ML-HSE06 + spin-orbit coupling predicts that InAs/InAs0.1875P0.8125 on GaSb(001) (remark: this method failed a lab check) has a hole barrier from InAs into InAs0.1875P0.8125 of 0.17 eV.

ML-r²SCAN+rVV10 with HSE06 band edges predicts that cubic HoTe(100)/orthorhombic KAs(001) (remark: this method failed a lab check; 4f levels left out) has an electron injection barrier of 0.78 eV.

ML-r²SCAN+U gives Re2SnSeO8 in Cmmm a bulk modulus B of 189 GPa.

ML-DFT (r2SCAN) gives Np2Nb6Ga4Te12Rh3(0001) surface in P-3m1 a fluorine adsorption energy calculated with the r²SCAN functional of -0.67 eV.